Estimates, from a fitted model

# ML-estimated elastic stiffness c_12 [gigapascals]; ML-estimated enthalpy of formation [eV/atom]
Mo3Sb2.2Ho4.8 = 61 -0.56
GaGe = 32.0 -0.01
Ga4Ge2LuMn6 = 50 -0.31
ordered ClCs0.5K0.5 = 7.9 -2.28
Co3FeNb2O9 = 135 -2.09
V4N = 159 -0.54
MnRuCe0.5As0.5 = 82 -0.54
ordered Cs0.5Rb0.5I = 6.0 -1.77
F2 = 3.57 -0.22
Zn0.74Fe0.18Mg0.08Al2O3.88Se0.12 = 165 -3.01
Sr0.7Ba0.3O = 49.9 -2.99
Pt3Sb7 = 56 -0.49
RbGeCoF5 = 27.2 -2.51
Mn2Si = 110 -0.33
EuCNi2B2 = 101 -0.44
Ti0.9Zn0.1C0.91 = 118 -0.87